crystal & functional & Wad (unrelaxed) [J/m2] \\
\hline
1L-h-BN/Pd(110) & ML-r2SCAN+rVV10 & 0.74 \\
1L-phosphorene/ZrTe2 & ML-r2SCAN+rVV10 & 0.28 \\
1L-MoSSe (Se side down)/Cd(0001) & ML-r2SCAN+rVV10 & 0.46 \\
monolayer PtSe2 on Ag(110) & ML-r2SCAN+rVV10 & 0.93 \\
1L-PtSe2/NbS2 & ML-r2SCAN+rVV10 & 0.32 \\
1L-PdS2/Os(0001) & ML-r2SCAN+rVV10 & 2.79 \\
monolayer PdSe2 on Td-WTe2 & ML-r2SCAN+rVV10 & 0.28 \\
1L-TiS3/TiN(100) & ML-r2SCAN+rVV10 & 1.15 \\